Estimated by a model fitted to DFT

formula  method  work of interfacial separation [J/m2]
tetragonal titanium diantimonide (112)/L12-ordered CuAu3 (111)  ML-predicted r2SCAN+rVV10  1.95